# Estimates from a network trained on simulations for possibly hypothetical materials (not first-principles results)

- Pnma GdScO3(001) on Pm-3m SrTiO3(110), fit 2: ML-r2SCAN+rVV10 interfacial dipole -0.28 eV
- Sr₅Ga₂P₆ in Pbam, no. 55: ML-r2SCAN+rVV10 estimated band-gap deformation potential dE_g/d ln V -0.25 eV